Estimated by a model fitted to DFT

| Formula | Case | Method | Result |
|---|---|---|---|
| SiGe, ordered as zinc blende (the real alloy is random) | complex of Co at a Si site and a Sn_Si substitution | ML-predicted HSE06 | binding energy with pair and constituents neutral 0.07 eV |
| α-Al2O3 | complex of beryllium in place of one aluminum atom and hafnium replacing an aluminum atom | surrogate HSE06 | binding energy for Be_Al(-1) + Hf_Al(0) → Be_Al–Hf_Al(-1) 0.4 eV |